Neural-network predictions for known or invented materials (not calculations).

According to ML-HSE, the (110) surface of Al5U2O10 (C2221) (from the bulk band edges) has an ionization energy of 4.03 eV.
At the ML-r²SCAN level, the Cs2O7U2(11-2) surface (C2/m) (from the bulk band edges) shows an ionization energy of 5.30 eV.